InAlTe2(1 0 -1) slab (space group C2/c) by ML-r²SCAN+rVV10 -> surface energy γ 0.23 J m-2